Surrogate-model predictions

When an iron atom occupying a titanium site next to a Cl_i interstitial in anatase (TiO2) is calculated with estimated HSE06 (remark: shallow levels aren't counted), the CBM-referenced depth of ε(-1/-2) is 0.31 eV.

When Fe on Al's site next to interstitial F in alpha-Al2O3 (space group R-3c) is calculated with ML-HSE06 (remark: shallow levels aren't counted), the energy of the -2/-3 transition below the conduction band bottom is 0.2 eV.

We ran ML-estimated HSE06 on a Hf atom occupying an Al site next to an extra, interstitial Al atom in wurtzite AlN (space group P63mc) (remark: shallow levels aren't counted) and found that its energy of the +3/+2 transition below the conduction band bottom is 2.82 eV.

When substitutional Sr on the Hf site immediately neighbouring the Mo-on-Si substitution in hafnon, HfSiO4 is calculated with ML-predicted HSE06 (remark: shallow levels aren't counted), the transition level below conduction band (-2/-3) is 0.87 eV.